Estimates from a network trained on simulations for known or invented materials.

ML-HSE run on Ca₂TiTe₄ [Pnma], Te(Ti) (remark: further charges may be stable) finished: donor level (+1/0) above Ev = 0.49 eV
ML-r²SCAN run on Ca₃Pd₂Au₂ [C2/m], (311̄) facet finished: vacuum work function = 3.15 eV
ML-r²SCAN run on platinum containing dissolved oxygen at 650 kelvin finished: free energy change per solute atom on segregation from the bulk to grain boundaries = -0.50 eV
ML-r²SCAN run on Hf-N-Y glass (16 at.% N and 7 at.% Y, balance Hf) (remark: a learned potential made the glass; the modulus is about 15% above a fully relaxed glass's) finished: E = 110 GPa
ML-r2SCAN+U run on Cr3InGa2Si4MoO18 [P1] finished: estimated bandgap energy = 1.74 eV
ML-r²SCAN run on Ac₂SiAs [Cmcm] finished: shear elastic modulus = 34.6 GPa
an ML model of a learned potential run on silicon scandium aluminum titanium oxide glass (Sc/(Si+Sc+Al+Ti) = 0.16, Al/(Si+Sc+Al+Ti) = 0.16, Ti/(Si+Sc+Al+Ti) = 0.12) finished: density = 2.58 g/cm³
ML-r²SCAN run on ZrTi3N [Cmcm] finished: bulk modulus B = 140 GPa
ML-r2SCAN with HSE06's shift run on SiMgON glass (31.7 at.% Si, 10 at.% Mg, 28 at.% O and 30.3 at.% N) (remark: a learned potential made the glass; this method failed a lab check) finished: estimated Tauc-plot optical bandgap = 5.07 eV
ML-r2SCAN+rVV10 run on Si-terminated La₂SiO₅(010) (X1 oxyorthosilicate structure)/CuZn(110) interface (remark: this method failed a lab check) finished: interface separation energy = 0.76 J m-2
ML-r²SCAN run on Y₂OS₂ [P6₃mc], temp. 300 K finished: phonon thermal conductivity of the isotopically pure crystal = 5.9 W/m·K
ML-r2SCAN with HSE06's shift run on Te-Ge-Sb glass (34 at.% Ge and 7 at.% Sb, balance Te) (remark: a learned potential made the glass; this method failed a lab check) finished: estimated Tauc-plot optical bandgap = 0.43 eV
ML-r²SCAN run on Ti₂Pt₂BiSb [Pm] finished: electron effective mass = 1.07 m_e
ML-r²SCAN run on ZnTe₂O₅ [Pbcn], (111) facet, from the bulk band edges finished: VBM depth below vacuum = 5.67 eV
ML-r2SCAN+rVV10 with HSE06 band edges run on R-3c Ga2O3(01-12) on I41/a CaWO4(001) finished: valence band offset (Ga₂O₃ relative to CaWO₄) = 0.62 eV
ML-r²SCAN run on ZnSnTeO₆ [P312] finished: r2SCAN high-frequency relative permittivity = 4.02